Surrogate-model predictions

| compound | space group | case | theory | remark | result |
|---|---|---|---|---|---|
| Cu2O | Pn-3m | W–N complex (W(Cu)–N(i)) | estimated HSE06 | - | binding energy (positive if they attract) (W_Cu(+1) + N_i(0) → W_Cu–N_i(+1)) 0.64 eV |
| ZrHfO4 | Pc | W–vacancy complex (W(Hf)–V(Hf)), ordered alloy structure | ML-estimated HSE06 | shallow levels aren't counted | transition level above valence band (-3/-4) 4.29 eV |
| Al2O3 | R-3c | Na migration by the vacancy mechanism, corundum, on Al's site, paired with a vacancy of Al, charge -5 | estimated r2SCAN | - | migration barrier 2.49 eV |
| tetragonal TiSrO3 | I4/mcm | P hopping between interstitial positions, 1- charge state | estimated r2SCAN | - | migration barrier 1.19 eV |